Machine-learning estimates, not calculations

When the Se_O-Sr_La associate in rhombohedral perovskite lanthanum aluminum oxide is calculated with ML-predicted HSE06 (remark: shallow levels aren't counted), the E(+/3+) - E_VBM is 0.85 eV.